Task: estimate the ML-r2SCAN+rVV10 result for 40.8Al<sub>2</sub>O<sub>3</sub>-59.2ZnO glass (mol%) (remark: a learned potential made the glass).
Answer: formation energy per atom -2.61 eV atom⁻¹